Estimates, from a fitted model

Columns: ML-estimated static dielectric constant; ML-estimated volume per atom [Å³]; ML-estimated bulk modulus [GPa]; ML-estimated Debye temperature θ_D [K]; ML-estimated band gap [electron volts]
NiGa2C8O8 | 3.71, 16.9, 35.2, 301, 4.01
GeTe0.97S0.03 | 99, 27, 36.2, 212, 0.67
Ba2Ca2P2S | 24.4, 29, 43.1, 266, 1.52
Sr2Si2B2S9 | 10.1, 21, 46.3, 332, 3.85
Pbcn Zr3SnO8 | 21.5, 11.8, 184, 536, 4.93
Cu6PdO8 | 10.9, 10.9, 135, 353, 1.17
hafnium tin sulfide Hf3SnS8 | 21.0, 22, 40.9, 233, 1.74
YSbO4 | 13.3, 12.6, 158, 469, 4.29
indium aluminum nitride In0.95Al0.05N | 12.5, 15.1, 133, 396, 1.09
LaSbH6O7 | 10.1, 10.0, 52, 361, 4.47
ScI2.52Cl0.48O9 | 11.7, 15.3, 35.5, 255, 4.66
calcium strontium manganese oxide Ca0.43Sr0.57MnO3 | 37.5, 10.9, 168, 565, 1.50
C2/c Na2CaSe2O8 | 8.1, 13.8, 44.6, 352, 4.78
MoO6SZn | 10.0, 13.3, 37.7, 314, 3.76
Nb3CO6F4 | 27.4, 14.2, 66, 358, 3.23
Ba5V2Sb2O15 (P-3m1, #164) | 13.4, 15.5, 72, 334, 3.23
Sr3NdNb3Al4O18 | 23.1, 12.2, 137, 512, 4.03
KBMoWO8 | 10.8, 14.3, 38.1, 289, 3.37
BaBi2Ta2Te9 | 72, 32, 33.7, 152, 0.33
K2EuSi2O6 | 7.8, 15.6, 65, 388, 3.22
Y(FeO2)3 | 18.5, 11.5, 173, 537, 1.81
Ga3AsCl12 | 4.97, 29, 10.1, 159, 4.47
NaCr3Ag6Te3S5 | 15.9, 21, 48.3, 168, 0.73
Fm-3m Ba1.9Cu0.1YbNbCe0.018O6.036 | 33.2, 14.6, 136, 398, 3.67